Estimated by a model fitted to DFT

compound, functional, remark, work of separation [J/m²]
YGe3 (010)/Hf (10-10) junction, ML-estimated r²SCAN+rVV10, -, 3.92
TiSb2 (110)/La4Ti3O12 (0001) junction, ML-estimated r²SCAN+rVV10, this method failed a lab check: work of separation, 0.95
RuB2 (110)/ZrTe3 (10-1) junction, ML-estimated r²SCAN+rVV10, -, 1.53
Ti2O (10-10)/PtSi (011) junction, ML-estimated r²SCAN+rVV10, -, 3.95
Mo3Te4 (10-11)/Ta5B6 (010) junction, ML-estimated r²SCAN+rVV10, -, 1.49
tetragonal HfO2 (001)/Cd2GeAs4 (001) junction, ML-estimated r²SCAN+rVV10, -, 0.66
P6/mmm TaB2(10-12) on Fm-3m RbI(110), ML-estimated r²SCAN+rVV10, this method failed a lab check: work of separation, 0.71
Im-3m Na(111) on Fm-3m ZrB12(111), ML-estimated r²SCAN+rVV10, -, 1.96